compound	symmetry	system	method	electron work function [eV]
Ru-Al compound RuAl2	P6222	(11-21) facet	ML-r2SCAN meta-GGA	4.58